Rough figures, taken from calculations and perturbed at random

Calculations on an O–Sn defect pair (O_N–Sn_Ga) in wurtzite GaN (P63mc, hexagonal) with approximate HSE06 yield a transition level (+2/0) above E_v of 2.69 eV.